Q: What does ML-r²SCAN+rVV10 with HSE06 band edges give for Ca (001) on top of MgF$_{2}$ (101)?
A: The electron barrier is 1.56 eV.

Q: What does ML-r²SCAN+rVV10 with HSE06 band edges give for Cu$_{3}$Au (111) on top of CeO$_{2}$ (110)?
A: The electron barrier is 0.99 eV.

Task: estimate the ML-r²SCAN+rVV10 with HSE06 band edges result for Sn(100) on Li2O(111) (antifluorite structure).
Answer: electron barrier 5.09 eV

Task: estimate the ML-r²SCAN+rVV10 with HSE06 band edges result for Mo (110) on top of Sn-ended SrSnO$_{3}$ (010).
Answer: electron barrier 0.22 eV

Task: estimate the ML-r²SCAN+rVV10 with HSE06 band edges result for Bi (0001) on top of Ta$_{2}$O$_{5}$ (100).
Answer: electron barrier 0.51 eV

Task: estimate the ML-r²SCAN+rVV10 with HSE06 band edges result for V (110) on top of LaGaO$_{3}$ (120).
Answer: electron barrier 1.62 eV

Task: estimate the ML-r²SCAN+rVV10 with HSE06 band edges result for Ta (110) on top of SnO$_{2}$ (110).
Answer: electron barrier -0.49 eV

Task: estimate the ML-r²SCAN+rVV10 with HSE06 band edges result for Co (0001) on top of Li$_{2}$O (110).
Answer: electron barrier 3.47 eV